Rough figures, taken from calculations and perturbed at random.

Result for Hf on Y's site next to a vacancy of O in cubic Y2O3 (Ia-3), approximate hybrid DFT (HSE06) level, binding energy of the complex (isolated defects minus complex) for neutral defects: about 0.2 eV.
With exchange and correlation described by approximate hybrid DFT (HSE06), the binding energy of the complex (isolated defects minus complex) for neutral defects for a pair made of a B-on-Si substitution and an O-on-N substitution in β-Si3N4 (remark: the host may rearrange around O_N(0)) is about 5.13 eV.
We consider O on S's site next to a vacancy of S in 2H-WS2 (P63/mmc), for which the approximate hybrid DFT (HSE06) binding energy of the complex (isolated defects minus complex) for neutral defects is -0.2 eV.
The approximate hybrid DFT (HSE06) binding energy of the complex (isolated defects minus complex) for neutral defects for a pair made of a Si antisite on the Hf site and a Hf vacancy defect in HfSiO4 (I4_1/amd) is about 2.66 eV.
The approximate hybrid DFT (HSE06) result for the binding energy of the complex (isolated defects minus complex) for neutral defects of a pair made of a C antisite on the Si site and a P-on-Si substitution in 3C-SiC is -0.03 eV.
The approximate hybrid DFT (HSE06) data give the binding energy of the complex (isolated defects minus complex) for neutral defects for Te on As's site next to Te on As's site in CuAu-I ordered InGaAs2 (P-4m2, an ordered alloy) as about -0.89 eV.
In the case of B on Si's site next to Ti on Si's site in beta-Si3N4 (P63/m), the binding energy of the complex (isolated defects minus complex) for neutral defects from approximate hybrid DFT (HSE06) is 0.7 eV.
As for a pair made of the H interstitial and the H interstitial in rutile TiO2 (remark: sensitive to the host's soft mode), the binding energy of the complex (isolated defects minus complex) for neutral defects with approximate hybrid DFT (HSE06) comes out at about 0.17 eV.
With approximate hybrid DFT (HSE06), the binding energy of the complex (isolated defects minus complex) for neutral defects for P on C's site next to interstitial O in 4H-SiC (P63mc) is about -0.44 eV.
The value we adopt for the approximate hybrid DFT (HSE06) binding energy of the complex (isolated defects minus complex) for neutral defects of a pair made of an O-on-N substitution and a N self-interstitial in AlN is 3.60 eV.
Approximate hybrid DFT (HSE06) puts the binding energy of the complex (isolated defects minus complex) for neutral defects for N on O's site next to interstitial H in rutile SnO2 (P42/mnm) at 2.5 eV.
The entry for Ca on Y's site next to Si on Y's site in cubic Y2O3 (Ia-3) records the approximate hybrid DFT (HSE06) binding energy of the complex (isolated defects minus complex) for neutral defects as about 4.28 eV.
For a pair made of a N-on-O substitution and a N-on-O substitution in α-quartz SiO2 (remark: the host may rearrange around N_O–N_O(0); N_O–N_O(0) may not be converged), the binding energy of the complex (isolated defects minus complex) for neutral defects expected from approximate hybrid DFT (HSE06) is about 1.09 eV.
The predicted binding energy of the complex (isolated defects minus complex) for neutral defects for a pair made of a La-on-Hf substitution and the Cu interstitial in monoclinic HfO2, using approximate hybrid DFT (HSE06), is about 3.86 eV.
Evaluating the binding energy of the complex (isolated defects minus complex) for neutral defects for a pair made of an In-on-Zn substitution and a Se vacancy defect in ZnSe with approximate hybrid DFT (HSE06) gives about 1.5 eV.
